{"compound": "LaRuRh2B", "space_group": "P4/mmm", "method": "ML-r²SCAN", "current spin polarisation P [%]": -13}
{"compound": "Mn2Fe5OF2", "space_group": "P2/m", "method": "ML-r²SCAN", "current spin polarisation P [%]": 25}
{"compound": "IrPdAg2", "space_group": "P4/mmm", "method": "ML-r²SCAN", "current spin polarisation P [%]": 13}
{"compound": "Nb2V3Si4", "space_group": "P21/c", "method": "ML-r²SCAN", "current spin polarisation P [%]": -4}
{"compound": "Ga2Ni6Au3", "space_group": "R-3m", "method": "ML-r²SCAN", "current spin polarisation P [%]": 39}
{"compound": "HfCu2Ir3", "space_group": "Cmmm", "method": "ML-r²SCAN", "current spin polarisation P [%]": 5}
{"compound": "Ti4CrPd3", "space_group": "P4/mmm", "method": "ML-r²SCAN", "current spin polarisation P [%]": 2}
{"compound": "Pa4NpO10", "space_group": "R-3m", "method": "ML-r²SCAN", "current spin polarisation P [%]": 97}
{"compound": "Gd2Mn3Ni9P7", "space_group": "P-6", "method": "ML-r²SCAN", "current spin polarisation P [%]": 12}
{"compound": "Ta3NbCo2Pd6Se12", "space_group": "P1", "method": "ML-r2SCAN+rVV10", "current spin polarisation P [%]": -8}
{"compound": "Sc2NiGe2", "space_group": "C2/m", "method": "ML-r²SCAN", "current spin polarisation P [%]": 15}
{"compound": "DyCr2Sn10Os2Au12", "space_group": "Cmmm", "method": "ML-r²SCAN", "remark": "4f moments left out", "current spin polarisation P [%]": 1}
{"compound": "Ir5Al", "space_group": "P4/mmm", "method": "ML-r²SCAN", "current spin polarisation P [%]": 4}
{"compound": "Ti2MnCu2", "space_group": "P4/mbm", "method": "ML-r²SCAN", "current spin polarisation P [%]": 16}
{"compound": "Ca2NiFeS6", "space_group": "C2/m", "method": "ML-r2SCAN+U", "current spin polarisation P [%]": 41}
{"compound": "Mn2Pd4Cu3", "space_group": "C2/m", "method": "ML-r²SCAN", "current spin polarisation P [%]": 41}